| Compound | Symmetry | Case | Method | Remark | Result |
|---|---|---|---|---|---|
| orthorhombic Li5AlO4 (pentalithium aluminate) | Pbca | Ir_O center, in the growth that favours it most | ML-r²SCAN with HSE06 band edges | further charges may be stable | formation energy with Fermi level in mid gap 3.7 eV |
| CsSe4S5 | P1 | Sr on Cs's site, in the growth that favours it most | ML-r²SCAN with HSE06 band edges | further charges may be stable | formation energy with Fermi level in mid gap 1.3 eV |
| monoclinic SrCuScSe3 | P2_1/m | H_Cu center, in the growth that favours it most | ML-r²SCAN with HSE06 band edges | further charges may be stable | formation energy with Fermi level in mid gap 1.4 eV |
| trigonal BeAl2C2 | P3m1 | P_C center, in the growth that favours it most | ML-r²SCAN with HSE06 band edges | further charges may be stable | formation energy with Fermi level in mid gap 1.6 eV |
| monoclinic Mn2CdGeTeSe3 | Cm | Se_Te center, in the growth that favours it most | ML-r²SCAN+rVV10 with HSE06 band edges | further charges may be stable | formation energy with Fermi level in mid gap -0.1 eV |
| triclinic Cu6Sc4S9 | P1 | Sc_Cu center, in the growth that favours it most | ML-r²SCAN with HSE06 band edges | further charges may be stable | formation energy with Fermi level in mid gap 2.3 eV |
| BaNb2Ni2Pd2O12 | P-1, no. 2 | thulium-on-palladium substitution, at the chemical potential limit most favorable to the defect | ML-r²SCAN with HSE06 band edges | further charges may be stable | formation energy with Fermi level in mid gap 1.8 eV |
| orthorhombic Dy4TeSe5 | Fdd2 | Mg_Dy center | an ML model of the study of a defect (r²SCAN+rVV10, against HSE06's band edges, with one trapped carrier's self-interaction removed) | further charges may be stable | defect's formation energy in mid-gap, under the growth that favours it 0.6 eV |
| triclinic BaNa2Ti2Cu6PdSe10 | P-1 | Mg_Na center, in the growth that favours it most | ML-r²SCAN+rVV10 with HSE06 band edges | further charges may be stable | formation energy with Fermi level in mid gap 1.0 eV |
| tetragonal SrWO4 (strontium tungstate) | I4_1/a | Sr_W center, in the growth that favours it most | ML-r²SCAN with HSE06 band edges | further charges may be stable | formation energy with Fermi level in mid gap 3.7 eV |
| cubic Rb2PdF6 | Fm-3m | H_i center, in the growth that favours it most | ML-r²SCAN with HSE06 band edges | further charges may be stable | formation energy with Fermi level in mid gap 0.7 eV |
| tetragonal Ta2FePtSn2 | I-42d | Al_Sn center, in the growth that favours it most | ML-r²SCAN with HSE06 band edges | further charges may be stable | formation energy with Fermi level in mid gap 0.7 eV |